Estimates, from a fitted model

Columns: ML-estimated highest phonon frequency [cm⁻¹]; ML-estimated bulk modulus B [GPa]
In3Al5O12: 780 202
GdSbO4: 755 147
GaTi4Te8: 278 47.2
zinc fluosilicate: 747 28.6
Ba0.98Sr0.02Fe2P4O14: 1237 58
Nd7Cu3SiClO15: 840 122
Er2HfGe3O11: 896 163
CdH2S2: 2685 18.7